Learned estimates of DFT results for possibly hypothetical materials (not first-principles results):

Calculations on NpCdBa2S5 (space group Cmc21) with ML-r²SCAN+rVV10 yield a predicted band gap of 1.08 eV.
Calculations on single-layer hafnium disulfide in contact with silver(111) with ML-r²SCAN+rVV10 yield an ideal work of separation (unrelaxed) of 0.74 J/m^2.
With ML-r²SCAN, we obtain for the (001) surface of Ti4Al3ZnNi4 (space group Cmcm) a work function Φ of 4.22 eV.
Calculations on SnLaKSe3 (space group P21/m) with ML-r²SCAN+rVV10 yield an electron effective mass of 0.50 m₀.
Calculations on andalusite-type Al2SiO5(101) with a lead(001) overlayer with ML-r²SCAN+rVV10 (remark: this method failed a lab check) yield a work of separation of 0.34 J/m^2.
Calculations on V_Si migration in YSi2 (space group P6222) (path: the easiest) with ML-HSE06 on a learned potential's paths yield a migration barrier of 0.30 eV.
Calculations on Ga2Zr (space group P6222) with ML-r²SCAN yield a Drude plasma energy ħΩ_p of 3.53 eV.
Calculations on an As_Ge center in Al2ZnGeN4 (space group I-42m) with an ML model of the study of a defect (r²SCAN, against HSE06's band edges) (remark: further charges may be stable) yield a defect formation energy at mid-gap under the most favorable growth conditions of 1.56 eV.